Hf$_{2}$SnLi (Cmme) was studied in ML-DFT (r2SCAN), where its E$_{coh}$ per atom equals 4.68 eV atom⁻¹.
RaCu(CO3)F2 (P63/m) was studied in ML-DFT (r2SCAN), where its electron mass m* in the basal (ab) plane equals 13.3 m₀.
Within ML-r2SCAN shifted to the HSE06 gap, Al$_{2}$CaKF$_{9}$ (C222$_{1}$) is found to have a birefringence Δn at 589 nm of 0.0042.
Within ML-DFT (r2SCAN), Ga$_{3}$AuPt$_{2}$ (Imm2) is found to have a reflectivity (450 nm) of 51.6 %.
ReCaLi$_{3}$N$_{3}$ (R-3) was studied in ML-DFT (r2SCAN), where its energy offset between the first and second valence bands equals 0.140 eV.
Ag$_{2}$Mg$_{5}$Lu$_{3}$Ba$_{2}$ (P3m1) was studied in ML-DFT (r2SCAN), where its 44 component of the elastic stiffness tensor in Voigt notation equals 13.3 GPa.
a SrTiN$_{2}$ (001) [P4/nmm]/CaZn$_{2}$P$_{2}$ (0001) [P-3m1] stack was studied in ML-r2SCAN+rVV10, where its shortest distance across the interface equals 2.05 Å.
Within ML-DFT (r2SCAN), Li3Ca9Cu2Pd4Rh8 (P2/m) is found to have a wavelength of the dip in reflectivity of 473 nm.
Y$_{2}$La$_{3}$CaSe$_{6}$ (C2/m) was studied in ML-r2SCAN+rVV10, where its wavelength of the dip in reflectivity equals 434 nm.
Within ML-r2SCAN+rVV10, In$_{2}$Ag$_{2}$SeS$_{3}$ (C2) (300 K) is found to have a frequency ω at which the normalized cumulative κ$_{L}$ reaches 90% of 108 cm-1.
Within ML-DFT (r2SCAN), Al$_{3}$AgAs$_{2}$S$_{2}$ (P-4m2) is found to have an estimated V(∂E$_{g}$^dir/∂V) of -1.76 eV.
Within ML-r2SCAN+rVV10 and r2SCAN, Fe$_{2}$Zn$_{4}$PS$_{16}$ (P2$_{1}$2$_{1}$2) is found to have a peak electromechanical coupling k² of the shear thickness mode of 0.2 %.
Pt$_{5}$Ru$_{2}$Fe (Fmmm) was studied in ML-DFT (r2SCAN), where its 12 component of the elastic stiffness tensor in Voigt notation equals 207 GPa.
CdAlSiAs$_{2}$P (P-1) was studied in ML-r2SCAN + spin-orbit coupling, where its electronic band gap at the r2SCAN+SOC level equals 1.35 eV.
Sn$_{4}$Ba$_{9}$O$_{17}$ (I-4) was studied in ML-hybrid DFT (HSE06), where its estimated smallest valence-to-conduction band separation at the same k-point equals 4.16 eV.
Rh$_{5}$MgY$_{6}$ (Immm) was studied in ML-DFT (r2SCAN), where its shear wave velocity equals 2.22 km/s.
PtSeBi (C2/m) was studied in ML-r2SCAN+rVV10, where its interband ε$_{2}$ at 1.5 eV equals 21.0.
W$_{2}$CrMnRb$_{7}$F$_{20}$ (F222) was studied in ML-r2SCAN+U, where its Θ$_{D}$ from the first moment of the phonon DOS equals 427 K.
HfAgIn2 (P4/mmm) was studied in ML-DFT (r2SCAN), where its reflectivity (450 nm) equals 54.2 %.
Within ML-DFT (r2SCAN), Ir$_{2}$Pd$_{3}$ (P4/mmm) is found to have an optical absorption per unit volume of a small spherical particle in water between 400 and 700 nm of 9.4 μm²/μm³.
Within ML-DFT (r2SCAN), Ag$_{3}$Ru$_{6}$Ge (P2$_{1}$/m) is found to have a root mean square (RMS) electron velocity on the Fermi surface of 3.30 ×10⁵ m/s.
AlMg (Pm-3m) was studied in ML-DFT (r2SCAN), where its Re ε$_{r}$ at 633 nm wavelength equals -27.4.
Within ML-DFT (r2SCAN), BeSi2B2 (Pnma) (at 300 K) is found to have a lattice thermal conductivity including grain-boundary scattering (100 nm grains) of 21.9 W/mK.
Within ML-r2SCAN+U and HSE06, Pb$_{2}$Ag$_{3}$F$_{7}$ (I4/mmm) is found to have an electronic polarisability of 19.7 Å³ per formula unit.